All values below are estimates from a machine-learned model of what the named method would give, not calculations or measurements. Some random noise has been added.

If ML-predicted r2SCAN is used for a single Ti interstitial at the interface of NiAl on Si(110) (remark: an idealized interface), the resulting segregation energy (minimum dopant energy over interface sites minus its energy within the semiconductor) is -1.6 eV.
In the case of a vacancy on the Si sublattice in hafnon, HfSiO4 after capturing an extra O atom between lattice sites, the neutral-pair binding energy (positive when the pair is more stable than its separate neutral parts) from ML-predicted HSE06 is 3.90 eV.
Here the relaxed adhesion energy (work per area to split the interface, minimized over which surface keeps the impurity) for the Na(110)/Sn-ended 211 MAX-type Zr2SnC(0001) boundary decorated with Al at a coverage of 1.50 ML (remark: this method has passed no lab check, and failed one on pairs that react) is given by ML-predicted r2SCAN+rVV10 as about 1.04 J/m2.
Entry for one In atom in place of a host Ge atom and the Zn interstitial side by side in SiGe: ML-predicted HSE06 binding energy (drop in energy from two distant neutral defects to one neutral pair) = 1.71 eV.
The ML-predicted HSE06 pair binding energy for bixbyite In2O3 containing substitutional P on the O site and the Mo_i defect as nearest neighbours (remark: all defects neutral) is 2.30 eV.
If ML-predicted HSE06 is used for the 1NN complex of an extra O atom between lattice sites with a single H atom replacing Si in SiGe (F-43m), the resulting complex binding energy (sum of the two neutral formation energies minus that of the neutral pair) is 0.91 eV.
With the ML-predicted HSE06 functional, the binding energy (separated minus paired, all defects neutral) for the Mo_i defect with an extra Zn atom between lattice sites as its nearest neighbour in zinc-blende GaSb works out to 0.55 eV.
Method: ML-predicted HSE06; property: attachment energy (one extra neutral interstitial joining a neutral cluster, positive if bound); structure: a vacancy with two Sb on neighbouring lattice sites in Ge (Fd-3m) with interstitial Co attached; value: 2.83 eV.
For the defect in Ge made by adding the Zr interstitial to a dopant-vacancy complex of composition Se2V, the ML-predicted HSE06 trapping energy (energy released when the neutral cluster binds one more neutral interstitial) is 2.72 eV.
If you need the relaxed work of adhesion for Ta(110) bonded to Nb2O5(111) (B-type pentoxide structure) with S at 10.9 atoms per nm² in between (remark: this method failed a lab check: a work of adhesion's change between two substrates), ML-predicted r2SCAN+rVV10 gives 0.3 J/m2.
Entry for vanadium occupying one Ge site as a nearest neighbour of substitutional Cr on the Si site in SiGe, ordered as zinc blende (the real alloy is random): ML-predicted HSE06 neutral-state binding energy = 3.1 eV.
For the Pt(111)/Al2SiO5(101) (andalusite structure) interface after the addition of 2/3 ML of F (remark: not checked against measurements), the work of separation (relaxed, with the impurity staying on whichever surface gives the lower energy) at the ML-predicted r2SCAN level of theory is 1.1 J/m2.
Density functional theory with ML-predicted HSE06 puts the pairing energy (isolated neutral defects minus neutral pair, positive if bound) for Te at a site normally held by Ge in the first coordination shell of a substitutional Ga atom in germanium at 1.5 eV.
Estimated binding energy for interstitial Nb in the first coordination shell of the Br_Ge substitutional defect in germanium (remark: all defects neutral) (ML-predicted HSE06): about 2.44 eV.
Method: ML-predicted r2SCAN; property: solute segregation energy (energy with the dopant at its preferred interface site less that with it in the semiconductor); structure: the Cl_i defect where Li meets Si(111) (remark: an idealized interface); value: -6.8 eV.
Within the ML-predicted HSE06 approximation, the binding energy (separated minus paired, all defects neutral) for the N_i defect directly beside H at an interstitial site in BN (P63/mmc) takes the value 3.8 eV.
When the nearest-neighbour pair of an interstitial Al atom and Zn at an interstitial site in bulk hexagonal BN is treated with ML-predicted HSE06, the pair binding energy (neutral charge states, negative if unbound) is 3.1 eV.
Estimated neutral binding energy (referenced to the two isolated neutral defects, positive if pairing is favoured) for the first-neighbour pair formed by substitutional N on the Si site and Zr on the Si sublattice in silicon (ML-predicted HSE06): 2.3 eV.
